Approximate values from a learned model for possibly hypothetical materials (not calculations)

With ML-r2SCAN+rVV10 with HSE06 band edges, we obtain for AgGaS₂(101) covered by SiO₂(100) (P4₁2₁2) a valence band step from the substrate to the film of -2.9 eV.
Calculations on InP(100) covered by LaGaO₃(100) with ML-r2SCAN+rVV10 with HSE06 band edges yield a valence band step from the substrate to the film of -2.8 eV.
With ML-r2SCAN+rVV10 with HSE06 band edges, we obtain for Pnma YAlO3(100) on P63/mmc WSe2(0001) a valence band step from the substrate to the film of -2.6 eV.
Calculations on Y₂MoO₆(100) covered by Ag₂O₃(010) with ML-r2SCAN+rVV10 with HSE06 band edges yield a valence band step from the substrate to the film of -0.2 eV.
Calculations on rhombohedral BaSnO₃(0001) covered by PrNbO₄(110) with ML-r2SCAN+rVV10 with HSE06 band edges (remark: 4f levels left out) yield a valence band step from the substrate to the film of 0.4 eV.
With ML-r2SCAN+rVV10 with HSE06 band edges, we obtain for K₂Te(110) covered by cubic GeTe(110) a valence band step from the substrate to the film of 1.7 eV.
Calculations on trigonal SiO₂(101̄0) covered by SiO₂(100) (P4₁2₁2) with ML-r2SCAN+rVV10 with HSE06 band edges yield a valence band step from the substrate to the film of 0.3 eV.
With ML-r2SCAN+rVV10 with HSE06 band edges, we obtain for P3121 GaPO4(0001) on Fd-3m Ge(110) a valence band step from the substrate to the film of -4.2 eV.
With ML-r2SCAN+rVV10 with HSE06 band edges, we obtain for PbF₂(111) covered by SrZn₂P₂(0001) a valence band step from the substrate to the film of 3.5 eV.
Calculations on Ge(110) covered by TiS₃(001), lattice match 2 with ML-r2SCAN+rVV10 with HSE06 band edges yield a valence band step from the substrate to the film of -0.5 eV.
With ML-r2SCAN+rVV10 with HSE06 band edges, we obtain for AgGaSe₂(110) covered by CdZnTe₂(100) [zincblende (110)] a valence band step from the substrate to the film of 0.4 eV.
Calculations on P63mc MgTe(11-20) on C2/c Ta2O5(100) with ML-r2SCAN+rVV10 with HSE06 band edges yield a valence band step from the substrate to the film of 3.1 eV.
With ML-r2SCAN+rVV10 with HSE06 band edges, we obtain for SbI₃(0001) covered by GaF₃(011̄2) a valence band step from the substrate to the film of -6.4 eV.
With ML-r2SCAN+rVV10 with HSE06 band edges, we obtain for MgGeP₂(101) covered by Mg₃NF₃(100), lattice match 2 a valence band step from the substrate to the film of -2.0 eV.
Calculations on ZnO(101̄0) covered by AgCd₂GaS₄(010) with ML-r2SCAN+rVV10 with HSE06 band edges yield a valence band step from the substrate to the film of 0.8 eV.
With ML-r2SCAN+rVV10 with HSE06 band edges, we obtain for Fm-3m BaF2(110) on Fm-3m SrTe(100) a valence band step from the substrate to the film of -5.6 eV.
With ML-r2SCAN+rVV10 with HSE06 band edges, we obtain for CaGa₄O₇(201̄) covered by NiO(100) a valence band step from the substrate to the film of 1.0 eV.
With ML-r2SCAN+rVV10 with HSE06 band edges, we obtain for P63mc CdS(10-10) on R-3 SbI3(01-12) a valence band step from the substrate to the film of -0.2 eV.
Calculations on Fm-3m BaO(100) on Pm-3m BaSnO3(100) with ML-r2SCAN+rVV10 with HSE06 band edges yield a valence band step from the substrate to the film of 0.7 eV.
Calculations on BaSe₃(001) covered by RbAgO(101) with ML-r2SCAN+rVV10 with HSE06 band edges yield a valence band step from the substrate to the film of 0.7 eV.
Calculations on BaSnO₃(100) covered by AlF₃(011̄2) with ML-r2SCAN+rVV10 with HSE06 band edges yield a valence band step from the substrate to the film of -4.7 eV.
With ML-r2SCAN+rVV10 with HSE06 band edges, we obtain for PbCl₂(100) covered by tetragonal GeO₂(100), lattice match 2 a valence band step from the substrate to the film of -1.0 eV.
Calculations on ZnGa₂Te₄(100) covered by BaCu₂S₂(100) with ML-r2SCAN+rVV10 with HSE06 band edges yield a valence band step from the substrate to the film of 0.2 eV.
Calculations on Rb₃AuO(100) covered by CaZrO₃(001) with ML-r2SCAN+rVV10 with HSE06 band edges yield a valence band step from the substrate to the film of -2.2 eV.
With ML-r2SCAN+rVV10 with HSE06 band edges, we obtain for GeS(001) covered by Ca₂Ga₂O₅(010) a valence band step from the substrate to the film of -2.3 eV.
Calculations on Li₂Te(110) covered by BaMg₂P₂(0001) with ML-r2SCAN+rVV10 with HSE06 band edges yield a valence band step from the substrate to the film of 0.5 eV.
Calculations on BaMgF₄(010) covered by hexagonal Si₃N₄(101̄0), lattice match 2 with ML-r2SCAN+rVV10 with HSE06 band edges yield a valence band step from the substrate to the film of 4.3 eV.
Calculations on Si₂CN₄(100) covered by cubic CdS(100) with ML-r2SCAN+rVV10 with HSE06 band edges yield a valence band step from the substrate to the film of 0.6 eV.
Calculations on GeO₂(100) (I4̄2d) covered by ZnO(101̄0) with ML-r2SCAN+rVV10 with HSE06 band edges yield a valence band step from the substrate to the film of 1.7 eV.
Calculations on Sb₂Se₃(100) covered by rhombohedral GeTe(112̄0) with ML-r2SCAN+rVV10 with HSE06 band edges yield a valence band step from the substrate to the film of 1.0 eV.
Calculations on CeO₂(111) covered by Nb₂O₅(111) with ML-r2SCAN+rVV10 with HSE06 band edges yield a valence band step from the substrate to the film of -0.1 eV.
Calculations on As₂Se₃(010) covered by Zn₂SnO₄(100) [spinel (110)] with ML-r2SCAN+rVV10 with HSE06 band edges yield a valence band step from the substrate to the film of -1.7 eV.